compound	functional	energy per unit interface area [J/m2]
Er3Si5/ZnO(0001) metal-semiconductor junction	ML-r2SCAN	-4.85
ScPt3/c-BN(110) metal-semiconductor junction	ML-r2SCAN	3.53
YRh2/CdSe(000-1) metal-semiconductor junction	ML-r2SCAN	-0.28
YPd3 on 3C-SiC(001)	ML-r2SCAN	1.22
Zr3In on BP(001)	ML-r2SCAN	0.28
Yb3Si5/GaAs(001) metal-semiconductor junction	ML-r2SCAN	0.05
SrVO3/CdTe(001) metal-semiconductor junction	ML-r2SCAN	0.05
Pt/InP(001) metal-semiconductor junction	ML-r2SCAN	-1.05
CaSi/Ga2AsSb(110) metal-semiconductor junction	ML-r2SCAN	-0.34
Co/N-terminated diamond(001) metal-semiconductor junction	ML-r2SCAN	4.15
Hf2Si/ZnS(001) metal-semiconductor junction	ML-r2SCAN	0.21
Mo2S3 on 4H-SiC(000-1)	ML-r2SCAN	1.71
NiSi2 on β-Ga2O3(100)	ML-r2SCAN	0.50
ZrB2 on In2AsP(001)	ML-r2SCAN	1.38
TiB on 4H-SiC(0001)	ML-r2SCAN	1.71
Er5Si3/AlGaSb2(001) metal-semiconductor junction	ML-r2SCAN	-0.21